compound, space group, case, method, remark, result
bcc Na (100) grown on rhombohedral Bi2Te3 (0001), -, -, ML-r2SCAN+rVV10, this method failed a lab check, work of separation per unit area 0.76 J m-2
a-Sc0.7P0.3O1.8/InAs interface, -, -, ML-r2SCAN with hybrid band edges, a learned potential made the glass; this method failed a lab check, conduction-band edge of Sc0.7P0.3O1.8 above that of InAs 4.12 eV
TlK2RbCl6, R3, -, ML-r2SCAN+rVV10, -, predicted energy band gap 3.04 eV
VPt2 on Ga2AsP(001), -, -, ML-r²SCAN, -, interface energy E_int 0.79 J m-2
Sn14Ti4RhBiO40(001) surface, P-1, -, ML-r²SCAN, -, surface energy σ 1.22 J m-2
amorphous W76Ti13Hf11, -, -, ML-r²SCAN, a learned potential made the glass; the modulus is about 15% above a fully relaxed glass's, Young modulus 177 GPa
Sn4Zn3AgBa2, P-4m2, -, ML-r²SCAN, -, predicted energy band gap 0.00 eV
zircon-type YVO4 (110) on a rhombohedral Sr3P2O8 (0001) substrate, -, -, ML-r2SCAN+rVV10 with HSE06 band edges, -, valence-band edge of YVO4 above that of Sr3P2O8 -1.79 eV
PdKCsC2, C2/m, "H(i), optimal growth conditions for forming the defect", ML-r2SCAN with HSE06 band edges, further charges may be stable, formation energy (E_F = E_g/2) 1.06 eV
amorphous As27Si10Ge7Se56, -, -, ML-HSE, a learned potential made the glass, predicted band gap E_g excluding band-tail states 2.34 eV
ZrAl2Ru3, Cmmm, -, ML-r²SCAN, -, formation enthalpy -0.73 eV/atom
BaThCd4, P6/mmm, -, ML-r²SCAN, -, ρ(300 K) 59 μΩ cm
SnRh5Ir2, Pbam, -, ML-r²SCAN, -, plasma frequency 3.68 eV
Al3Au/a-ZrO2 interface, -, -, ML-r²SCAN, a learned potential made the glass, unrelaxed W_sep 2.16 J m-2
amorphous Si95Al5 oxynitride with 23% N, -, -, an ML model of a learned potential, -, mass density ρ_m 2.47 g cm⁻³
interface between Pb (111) and LaAlO3 (11−20), -, -, ML-r2SCAN+rVV10 with HSE06 band edges, -, Schottky barrier Φ_n 1.41 eV
Al2GeSe(010) surface, Pna21, from the bulk band edges, ML-HSE, -, IP 5.49 eV
amorphous Nb0.54Si0.3Y0.16O2.19, -, -, ML-r2SCAN with HSE06's shift, a learned potential made the glass; this method failed a lab check, predicted optical band gap E_g from the Tauc plot 4.45 eV
Sn4Ir6La, Pm, -, ML-r²SCAN, -, compression modulus 172 GPa
CaGe0.5Sn0.5O3/PbTiO3 heterojunction (substrate: CaZr0.5Ge0.5O3(001)), -, -, an ML model of a dielectric-dependent hybrid+SOC, this method failed a lab check, conduction-band edge of PbTiO3 above that of CaSn0.5Ge0.5O3 -0.48 eV
amorphous Al0.43Y0.39Ge0.18O1.59, -, -, ML-HSE, a learned potential made the glass, predicted band gap E_g including band-tail states 5.09 eV
amorphous silicon aluminum oxynitride (Si0.57Al0.43O1.169N0.411), -, -, ML-r²SCAN, a learned potential made the glass, per-atom formation energy -2.44 eV/atom
Mo, Im-3m, dilute Ta solute, ML-r²SCAN, -, solution energy relative to the elemental solute -0.67 eV
Ti2Cd3O7, C2/c, -, ML-r²SCAN, -, hole effective mass 2.87 m_e
amorphous Ge0.46S0.21Te0.17Se0.16, -, -, ML-r2SCAN+D3, a learned potential made the glass, per-atom formation energy -0.09 eV/atom
amorphous Zr0.63Ta0.37O2.19, -, -, ML-r²SCAN, a learned potential made the glass, static dielectric constant 22.2
InNaCs, P-3m1, -, ML-r2SCAN+rVV10, -, formation enthalpy -0.15 eV/atom
Mn3Pt/a-ZrO2 interface, -, -, ML-r²SCAN, a learned potential made the glass; this method failed a lab check, effective workfunction Φ_eff 4.40 eV
Ni2Ga2Ge, P63/mmc, -, ML-r²SCAN, -, formation enthalpy -0.28 eV/atom
Bi4SnCa4, Cmce, -, ML-GGA-PBEsol, -, ρ(300 K) 92 μΩ cm
TiBa4As4, P-43n, -, ML-r2SCAN and r2SCAN+rVV10, -, static k value 17.5
InZnSr6, I4/mmm, -, ML-r²SCAN, -, formation enthalpy -0.18 eV/atom